Approximate values from a learned model for real and hypothetical materials

At the ML-r²SCAN level, CoPt on amorphous ZrO2 with 4.5 O/nm² between them (remark: a learned potential made the glass; this method failed a lab check) shows an effective work function of 5.40 eV. According to ML-r²SCAN, AlAu<sub>4</sub>Ag<sub>2</sub>Y (#166) has a plasma frequency of 5.60 eV.